Q: What does ML-r²SCAN+rVV10 with HSE06 band edges give for interstitial H in Cu2CdGeTe3S in Cm (in the growth that favours it most) (remark: further charges may be stable)?
A: The defect formation enthalpy with the Fermi energy at midgap is 1.66 eV.

Q: What does ML-r²SCAN with HSE06 band edges give for V_S in Hf3O2S4 in C2/m (in the growth that favours it most) (remark: further charges may be stable)?
A: The defect formation enthalpy with the Fermi energy at midgap is 1.04 eV.